formula, symmetry, system, functional, result
tetragonal NiMn2CrN, "P-4m2, no. 115", -, ML-r2SCAN, volume 11.7 Å³/atom
monoclinic Y2SmRb3Sb2Te3S8, "C2, no. 5", -, ML-r²SCAN+rVV10 shifted to the HSE06 gap, onset of direct absorption at 10 per μm 2.59 eV
monoclinic GaCuSeO, "C2, no. 5", at 300 K, ML-r2SCAN, frequency below which heat is carried (50%) 37.0 cm-1
monoclinic Ca3AgTe4, "Pm, no. 6", -, ML-r²SCAN+rVV10, highest plasma frequency 2.77 eV